ML-r²SCAN predicts that the (110) surface of HgF2 [Pbcn] has an ionisation energy of 7.95 eV.
ML-r2SCAN with HSE06 band edges predicts that the interface between MoN and O-terminated diamond (111) (remark: this method failed a lab check) has an electron Schottky barrier of 3.27 eV.
ML-r2SCAN+rVV10 predicts that the In2Br5 bilayer (space group No. 15) (remark: this method failed a lab check) has a W_sep of 0.195 J m⁻².
ML-r2SCAN+U predicts that Mn2O7Pd3 [Amm2, #38] (remark: without LO-TO splitting) has a highest Γ-point phonon frequency of 648 cm-1.
ML-r²SCAN gives H2Sn2Zn [I4/mmm, #139] a modulus of rigidity (G) of 14.0 GPa.
ML-r²SCAN gives the (10-13) CaCu4Mg surface [P6_3mc, #186] a surface energy of 1.18 J m⁻².
ML-r2SCAN on a learned potential's paths gives Cu vacancy migration in AsCuOTe [Pc, #7] (ion charge: 1, path: the easiest) a migration energy of 0.32 eV.
ML-r²SCAN predicts that the interface between Ca and InAlP2 (110) has an interfacial energy per unit area (γ_int) of -2.64 J m⁻².
ML-r²SCAN gives Ga3Al on amorphous HfO2 (remark: a learned potential made the glass) an ideal work of separation with unrelaxed surfaces of 1.46 J m⁻².
ML-r2SCAN+rVV10 with HSE06 band edges predicts that tetragonal KAlF4 (001) on top of cubic NaF (100) has a VBO (KAlF4 − NaF) of -0.08 eV.
ML-r2SCAN and r2SCAN+rVV10 predicts that Ge2S12SiSn [P-1, #2] has a clamped-ion dielectric permittivity ε(∞) of 5.15.
ML-r2SCAN+rVV10 gives P4/nmm BiOF(001) on Fd-3m Ge(110) (remark: this method failed a lab check) an ideal work of separation of 0.47 J m⁻².
ML-r2SCAN+rVV10 predicts that monolayer HfS2/Au (110) has a work of separation without relaxation of 0.72 J m⁻².
ML-r2SCAN+rVV10 with HSE06 band edges gives monolayer PtS2/Co (10-10) (remark: this method failed a lab check) an electron Schottky barrier of 1.31 eV.
ML-HSE06 predicts that the (11-22) surface of SrCoSO6 [P312] (from the bulk band edges) has an ionisation energy of 7.66 eV.
ML-r2SCAN with hybrid band edges predicts that amorphous Pr2O3 on InP (remark: a learned potential made the glass; this method failed a lab check; 4f levels left out) has a CBO (Pr2O3 minus InP) of 2.25 eV.